Approximate values from a learned model for real and hypothetical materials (not first-principles results):

[ML-DFT-r2SCAN] Fe on an a-ZrO₂ substrate (remark: a learned potential made the glass): rigid work of separation = 2.35 J m-2
[ML-DFT-r2SCAN] V3In on amorphous ZrO2 (remark: a learned potential made the glass): rigid work of separation = 1.66 J m-2
[ML-DFT-r2SCAN] La₃Mg on an a-HfSiO₄ substrate (remark: a learned potential made the glass): rigid work of separation = 2.61 J m-2
[ML-DFT-r2SCAN] PtAu on an a-SiO₂ substrate (remark: a learned potential made the glass): rigid work of separation = 0.16 J m-2